Estimated by a model fitted to DFT

## Fm$\bar{3}$m triiron aluminide (100) covered by Pm$\bar{3}$m ThRh$_3$(111)
ML-r2SCAN+rVV10 results
work of separation: 3.82 J/m²

## interface between cerium(111) and tantalum disilicide (0001)
ML-r2SCAN+rVV10 results
remark: this method has passed no lab check, and failed one on pairs that react
work of separation: 3.26 J/m²

## Fm-3m Pt(110) on Pm-3n Mo3Ga(100)
ML-r2SCAN+rVV10 results
work of separation: 5.7 J/m²

## Fm-3m PtIn2(110) on P21/m V2O5(001)
ML-r2SCAN+rVV10 results
remark: this method failed a lab check: work of separation
work of separation: 1.1 J/m²

## Pm$\bar{3}$m YMg(100) covered by I4/mmm hafnium dihydride (101)
ML-r2SCAN+rVV10 results
work of separation: 1.95 J/m²

## P2$_1$/m PbTi$_3$O$_7$(001) covered by R$\bar{3}$m KErS$_2$(0001)
ML-r2SCAN+rVV10 results
work of separation: 0.83 J/m²

## Pm-3m BaMoO3(110) on P-4m2 InGaP2(100) [zincblende (110)]
ML-r2SCAN+rVV10 results
remark: this method failed a lab check: work of separation
work of separation: 1.31 J/m²

## P$\bar{1}$ Fe$_3$Al$_2$Si$_3$(001) covered by Im$\bar{3}$m cesium(100)
ML-r2SCAN+rVV10 results
remark: this method failed a lab check: work of separation
work of separation: 1.25 J/m²

## C2/c gadolinium niobate (010) covered by Pnma copper antimony disulfide (001)
ML-r2SCAN+rVV10 results
work of separation: 0.32 J/m²

## interface between niobium(110) and molybdenum disilicide (001)
ML-r2SCAN+rVV10 results
remark: this method has passed no lab check, and failed one on pairs that react
work of separation: 4.37 J/m²

## Im$\bar{3}$m vanadium(100) covered by P6/mmm SrAg$_5$(0001)
ML-r2SCAN+rVV10 results
work of separation: 2.85 J/m²

## Pna21 CdP2(100) on Pnma NaMgF3(010)
ML-r2SCAN+rVV10 results
work of separation: 0.54 J/m²